Y₈P₆N (Fm3̄m, #225) by ML-r²SCAN → phonon-limited resistivity at 300 K 33.8 μΩ cm
Sc₃O₄ (Fd3̄m, #227) by ML-GGA-PBEsol → phonon-limited resistivity at 300 K 49 μΩ cm
CoCuIr₆Ru₄ (Cm, #8) by ML-r²SCAN → phonon-limited resistivity at 300 K 28.8 μΩ cm
Mn8Ir (R-3) by ML-GGA-PBEsol → phonon-limited resistivity at 300 K 76 μΩ cm